Machine-learning estimates, not calculations

compound & functional & remark & interface separation energy [J/m2] \\
\hline
TiB$_{2}$(0001) on top of YPt$_{2}$(110) & ML-r2SCAN+rVV10 & - & 4.72 \\
Mg(0001) on top of t-ZrO$_{2}$(001) & ML-r2SCAN+rVV10 & this method failed a lab check: work of separation & 0.96 \\